These calculated values have been blurred a little, so none is exact

## β-Ga2O3, nearest-neighbor pair of Li in place of one Ga atom and Fe on the Ga site
approximate HSE06 results
location of ε(-1/-2) above the valence band edge: 1.91 eV

## corundum (Al2O3), substitutional La on the Al site next to the F_O substitutional defect
approximate HSE06 results
remark: the host may rearrange around F_O–La_Al(+3)
ε(+3/+2) referenced to the valence band edge: 0.14 eV

## zinc-blende GaAs, nearest-neighbour pair of the As monovacancy and Si on the Ga sublattice
approximate HSE06 results
remark: Si_Ga–v_As(-1) can rearrange into a lower defect; Si_Ga–v_As(-2) can rearrange into a lower defect; Si_Ga–v_As can rearrange into a lower defect; at or just beyond a band edge in HSE06
E_C − ε(-1/-2): -0.52 eV

## hafnon, HfSiO4, +3 state of the interstitial B atom
approximate r2SCAN results
migration energy (along [0 0 1]): 0.85 eV

## ZnS [F-43m], interstitial K diffusion, zinc-blende, charge +1
approximate HSE06 results
remark: The lowest form's or the saddle's largest moves, in the smaller cell and then in HSE06, add up to over 0.8 Å, so HSE06's value is less sure
long-range migration barrier (in all three dimensions): 0.51 eV

## α-quartz SiO2, nearest-neighbor pair of a lithium interstitial and zirconium replacing a silicon atom
approximate HSE06 results
remark: the host may rearrange around Zr_Si–Li_i(-1)
(0/-1) level measured from the valence band maximum: 6.49 eV

## HfO2 [Pca21], C on O's site next to C on O's site
approximate HSE06 results
remark: a level of C_O–C_O may be missing
association energy for C_O(-1) + C_O(-1) → C_O–C_O(-2): 3.13 eV

## BN, He interstitial [0], zinc-blende
approximate r2SCAN results
hopping barrier for long-range diffusion (in all three dimensions): 2.16 eV

## 4H-SiC, substitutional S on the C site adjacent to the O_C substitutional defect
approximate HSE06 results
remark: O_C–S_C(+4) may not be converged
+4/+2 ionization level above the VBM: 1.25 eV

## wurtzite GaN, Fe on the Ga sublattice adjacent to C substituting for Ga
approximate HSE06 results
binding energy (positive if they attract) (C_Ga(+1) + Fe_Ga(-1) → C_Ga–Fe_Ga(0)): 0.81 eV

## diamond cubic Si [Fd-3m], B on Si's site next to interstitial C
approximate HSE06 results
pair binding energy at total charge 0: 1.76 eV

## zinc-blende GaP, complex of O in place of one P atom and a missing P atom
approximate HSE06 results
remark: the host may rearrange around O_P–v_P(+2); O_P–v_P can rearrange into a lower defect; v_P can rearrange into a lower defect
binding energy of the +2 complex: 0.37 eV

## bixbyite In2O3 [Ia-3], C replacing an O atom paired with Sn on the In site
approximate HSE06 results
remark: C_O–Sn_In(+5) may not be converged
+5/+2 level, VBM-referenced: 1.92 eV

## HfZrO4 [Pc], Sr occupying one Hf site and N on the O sublattice side by side, an ordered alloy
approximate HSE06 results
binding energy of the pair in charge state -1: 0.78 eV

## wurtzite ZnO, vacant zinc site beside indium substituting for zinc
approximate HSE06 results
binding energy when E_F lies at the conduction band's bottom: 1.28 eV

## monoclinic ZrO2 [P21/c], Ta in place of one Zr atom beside Sc on the Zr site
approximate HSE06 results
remark: the host may rearrange around Sc_Zr(+1)
binding energy (Fermi level at the host's own trapped hole's level): 0.24 eV

## hexagonal La2O3, nearest-neighbor pair of an extra, interstitial oxygen atom and fluorine replacing an oxygen atom
approximate HSE06 results
remark: the host may rearrange around F_O–O_i(+1)
binding energy for F_O(+1) + O_i(0) → F_O–O_i(+1): 0.29 eV

## TiO2, Cr_int with charge +3, rutile, unpaired electrons: 3
approximate r2SCAN results
remark: By the program's test, r2SCAN's top is a crossing of two electronic states, and not a smooth saddle
activation energy for migration (along [0 0 1]): 1.94 eV